Values estimated by a neural network for materials that may not exist.

TmMg6Sc4Al6Ag14 (Pmm2) by ML-DFT (r2SCAN) => reflectivity for light of wavelength 550 nm 59.4 %
KNa5AlAs3 (P21/c), at 300 K by ML-DFT (r2SCAN) => median group velocity of heat-carrying phonons 1.99 km/s
Sc2SbBr2 (P-3m1) by ML-DFT (PBEsol) => DOS(E_F) 0.465 per eV per atom
Ca2ZnCrN4 (Pmn21), (010) surface, from the bulk band edges by ML-hybrid DFT (HSE06) => conduction band minimum below the vacuum level 1.52 eV
Ta2CN (Cmcm), (001) surface by ML-DFT (r2SCAN) => isotropic part of the surface stress tensor (positive for tension) 3.18 N/m
RbV3O8 (P21/m) by ML-DFT (r2SCAN) => V/N 14.4 Å^3/atom
Ni3Se2(10-11) on Ge(100) by ML-r2SCAN+rVV10 with HSE06 band edges (remark: this method failed a lab check) => p-type Schottky barrier height -0.01 eV
Ca3Th2ZrN6 (C2/m) by ML-DFT (r2SCAN) => ρ_calc 6.77 g/cc
Se13H10F2N2Te3 (P-1) by ML-r2SCAN+rVV10 => estimated minimum vertical gap between the valence and conduction bands 1.54 eV
Ga2GeSe4 (P-3m1) by ML-r2SCAN+rVV10 => elastic constant C13 12 GPa
NdNiB5O10 (P2_1/c) by ML-r2SCAN+U shifted to the HSE06 gap => ideal solar cell efficiency for a 0.5 μm thick absorber with direct absorption only 0.0 %
amorphous Ta90Mg6Ge4 oxide by ML-r2SCAN with HSE06's shift (remark: a learned potential made the glass; this method failed a lab check) => index of refraction (n) for 633 nm light 2.076
Bi3PSe3 (P2_1/m), (001) slab by ML-r2SCAN+rVV10 => isotropic part of the surface stress tensor (positive for tension) 0.09 N/m
ordered La2Sr0.5Ca2.5 (P4/mmm) by ML-DFT (r2SCAN) => density of states at the Fermi level 0.94 per eV per atom
Au5RhRu6 (Immm) by ML-DFT (r2SCAN) => VLT (10 nm film) 13.6 %
CaCoCuRh2 (I-4m2) by ML-DFT (r2SCAN) => maximum ρλ over the transport axes 22.4 ×10⁻¹⁶ Ω m²
W2B(211) on MgTa2O6(100) by ML-r2SCAN+rVV10 with HSE06 band edges (remark: this method failed a lab check) => p-type Schottky barrier height 3.66 eV
LaRuSi (P4/nmm) by ML-DFT (r2SCAN) => elastic constant C44 24.1 GPa
SiOS (C2) by ML-r2SCAN+rVV10 => bulk/shear modulus ratio 1.43
Zr2N2Se (P6_3/mmc), F_{Se} defect, Δμ at the growth limit of lowest defect ΔH_f by ML-r2SCAN with HSE06 band edges (remark: further charges may be stable) => formation energy E_f of the defect with charge +1 for a Fermi level at the top of the valence band -0.47 eV
C7H5O2I (P2_1) by ML-r2SCAN+rVV10 => inverse volume compressibility 11 GPa
ScPtSb (F-43m), Te_{Sb} defect by ML-r2SCAN with HSE06 band edges (remark: further charges may be stable) => (+1/0) defect level below the bottom of the conduction band 0.03 eV
Ac4La6Br15 (Cc) by ML-r2SCAN+rVV10 shifted to the HSE06 gap => long-wavelength refractive-index anisotropy 0.244
Sr2MnNbO6 (C2/c) by ML-r2SCAN+U => Curie–Weiss temperature 11 K